Estimates for ideal, clean interfaces

When TaN (10-11) (P-6m2) on Zr (10-10) (P6_3/mmc) is calculated with ML-estimated r2SCAN+rVV10, the work of interfacial separation is 4.1 J m⁻².
We ran ML-estimated r2SCAN+rVV10 on R-3m RbLuS2(0001) on Pnma PbBr2(001) and found that its work of interfacial separation is 0.21 J m⁻².
We ran ML-estimated r2SCAN+rVV10 on WC (10-11) (P-6m2) on MoO2 (100) (P2_1/c) and found that its work of interfacial separation is 2.78 J m⁻².
When R-3m RbErS2(10-11) on F-43m YPtSb(110) is calculated with ML-estimated r2SCAN+rVV10, the work of interfacial separation is 1.02 J m⁻².